Task: estimate the ML-r2SCAN result for YNi3 on a 3C-SiC (001) substrate.
Answer: specific interface energy γ_i 1.27 J/m²

Task: estimate the ML-r2SCAN and r2SCAN+rVV10 result for CdF12Rh2 (P-1).
Answer: static k value 6.12

Task: estimate the ML-r2SCAN result for Ti in Cu at 750 K.
Answer: Gibbs free energy of grain boundary segregation -0.43 eV

Task: estimate the ML-r2SCAN result for SrLaInS4 (C2/c).
Answer: CBM effective mass 0.65 m_e

Q: What does ML-r2SCAN+rVV10 with HSE06 band edges give for Ag_Cd in Cd3MgS4 (P-43m) (at the defect's most favorable μ limit) (remark: further charges may be stable)?
A: The formation energy (E_F = E_g/2) is 0.69 eV.

Task: estimate the ML model of a dielectric-dependent hybrid with spin–orbit coupling result for the interface of Y0.5Bi0.5ScO3 with SrHfO3 on a (001) PbHfO3 substrate (remark: this method failed a lab check).
Answer: ΔE_c (SrHfO3 relative to Y0.5Bi0.5ScO3) 1.14 eV

Task: estimate the ML-HSE06 result for Bi vacancy in Zn2Bi2O5 (P21/m) (remark: further charges may be stable).
Answer: (0/−) CTL above the VBM 1.20 eV

Task: estimate the ML-r2SCAN result for largely disordered Ru3Mn on amorphous Al2O3 (remark: a learned potential made the glass).
Answer: unrelaxed interfacial separation energy per unit area 1.71 J/m²